{"formula": "Ca (111) on NaTaO₃ (001) (orthorhombic perovskite structure)", "xc": "ML-r2SCAN+rVV10", "remark": "this method failed a lab check", "work of separation [J m⁻²]": 1.7}
{"formula": "amorphous Y₀.₃₆Ta₀.₃₄Mg₀.₃O₀.₈₄₅N₀.₅₆₃", "xc": "ML-DFT-r2SCAN", "remark": "a learned potential made the glass", "predicted band gap Eg including band-tail states [eV]": 2.9}
{"formula": "amorphous Si₀.₈₂Al₀.₁₈O₁.₇₁₆N₀.₁₂₉", "xc": "ML-DFT-r2SCAN", "remark": "a learned potential made the glass", "form. energy [eV atom⁻¹]": -2.8}
{"formula": "crystalline ScZr/ZrO₂ gate stack, interfacial oxygen 7 nm⁻²", "xc": "ML-DFT-r2SCAN", "remark": "a learned potential made the glass; this method failed a lab check", "effective workfunction Φ_eff [eV]": 3.4}
{"formula": "UTa₃", "sg": "No. 225", "xc": "ML-DFT-r2SCAN", "shear modulus of elasticity [GPa]": 57}
{"formula": "Cu (111) on LaInO₃ (100) (orthorhombic perovskite structure)", "xc": "ML-r2SCAN+rVV10 with HSE06 band edges", "n-type barrier height [eV]": 1.6}
{"formula": "K₃BN₂", "sg": "No. 167", "xc": "ML-DFT-r2SCAN", "predicted bandgap [eV]": 2.0}
{"formula": "CuAlSe₂ (110)/monoclinic ZrO₂ (111̄) stack", "xc": "ML-r2SCAN+rVV10 with HSE06 band edges", "valence band lineup (CuAlSe₂ measured from ZrO₂) [eV]": 2.9}
{"formula": "NiCo₄S₁₀", "sg": "No. 12", "xc": "ML-DFT-PBEsol", "bulk elastic modulus [GPa]": 106}
{"formula": "amorphous 61.1HfO₂-35.2TiO₂-3.6La₂O₃ (mol%)", "xc": "ML-r2SCAN with HSE06's shift", "remark": "a learned potential made the glass; this method failed a lab check", "predicted optical band gap Eg from the Tauc plot [eV]": 4.3}
{"formula": "BaSr₂Be₆As₆", "sg": "No. 1", "xc": "ML-DFT-HSE06", "predicted bandgap [eV]": 1.1}
{"formula": "Hf3Zr2Au10O25", "sg": "Pccm", "xc": "ML-DFT-r2SCAN", "bulk elastic modulus [GPa]": 134}
{"formula": "Nb₃TaSiAs₇", "sg": "No. 63", "xc": "ML-DFT-r2SCAN", "shear modulus of elasticity [GPa]": 88}
{"formula": "ZnCuAs", "sg": "P63/mmc", "case": "(10-12) surface", "xc": "an ML model of the study of adsorption in HSE06+D4 (starting from r2SCAN+rVV10's structures)", "S adsorption energy (HSE06+D4) [eV]": -0.7}
{"formula": "CuBi₄AlS₈", "sg": "No. 111", "xc": "ML-DFT-r2SCAN", "high-frequency dielectric constant ε∞ (r2SCAN)": 10}
{"formula": "In₀.₇₅Al₀.₂₅As–Zn₀.₅Cd₀.₅S heterointerface grown on GaAs(110)", "xc": "ML-HSE06 + SOC", "remark": "this method failed a lab check", "valence band lineup (In₀.₇₅Al₀.₂₅As measured from Zn₀.₅Cd₀.₅S) [eV]": 1.7}
{"formula": "K2Ho2Zr2TeO10", "sg": "P21/c", "case": "K migration by the vacancy mechanism, charge: 1, path: the easiest", "xc": "ML-r2SCAN on a learned potential's paths", "migration energy ΔEm [eV]": 1.0}
{"formula": "C₁₆H₁₅NO₂", "sg": "No. 2", "xc": "ML-r2SCAN+rVV10", "effective mass (holes) [m0]": 9}
{"formula": "LiHSO4", "sg": "P21/c", "xc": "ML-DFT-HSE06", "electronic part of the relative permittivity (εel)": 2.1}
{"formula": "MgZnTe2", "sg": "Pmc21", "case": "Mg migration by the interstitial mechanism, charge: 2, path: the easiest", "xc": "ML-r2SCAN+rVV10 on a learned potential's paths", "migration energy ΔEm [eV]": 0.5}
{"formula": "YZn/GaSb (110) interface", "xc": "ML-r2SCAN with HSE06 band edges", "remark": "this method failed a lab check", "n-type barrier height [eV]": 0.2}
{"formula": "Ge₃As₂Te₆", "sg": "No. 8", "case": "(110) surface plane, from the bulk band edges", "xc": "ML-DFT-HSE06", "VBM depth below vacuum [eV]": 4.6}
{"formula": "InAs–Al₀.₃₁₂₅Ga₀.₆₈₇₅As₀.₀₆₂₅Sb₀.₉₃₇₅ heterointerface grown on In₀.₁₂₅Al₀.₈₇₅Sb(001)", "xc": "ML-HSE06 + SOC", "remark": "this method failed a lab check", "conduction band lineup (Al₀.₃₁₂₅Ga₀.₆₈₇₅As₀.₀₆₂₅Sb₀.₉₃₇₅ measured from InAs) [eV]": 1.0}
{"formula": "CaTa/HfSiO₄ gate stack", "xc": "ML-DFT-r2SCAN", "remark": "a learned potential made the glass; this method failed a lab check", "effective workfunction Φ_eff [eV]": 3.7}
{"formula": "NaCr₃O₈", "sg": "No. 12", "xc": "ML-r2SCAN+U and HSE06", "εs": 8}
{"formula": "amorphous Fe₇₂B₁₄Hf₁₄", "xc": "ML-DFT-r2SCAN", "remark": "a learned potential made the glass; the modulus is about 15% above a fully relaxed glass's", "elastic modulus (E) [GPa]": 145}
{"formula": "CsNpTe2", "sg": "P63/mmc", "xc": "ML-r2SCAN+rVV10", "me* [m0]": 0.4}
{"formula": "C11H14O3S2", "sg": "P21", "xc": "ML-DFT-HSE06", "predicted bandgap [eV]": 4.5}
{"formula": "InNb₃O₉", "sg": "No. 14", "xc": "ML-DFT-r2SCAN", "εs": 47}
{"formula": "Hg₃Nb₂(SO₄)F₁₀", "sg": "No. 14", "xc": "ML-r2SCAN+rVV10", "me* [m0]": 3}
{"formula": "LiSr3PaO6", "sg": "R-3c", "xc": "ML-DFT-r2SCAN", "electronic part of the relative permittivity (εel)": 3.6}
{"formula": "CdAl2O4", "sg": "I-4", "case": "interstitial O, in the growth that favours it most", "xc": "ML-r2SCAN+rVV10 with HSE06 band edges", "remark": "further charges may be stable", "formation energy with the Fermi level at midgap [eV]": 3.0}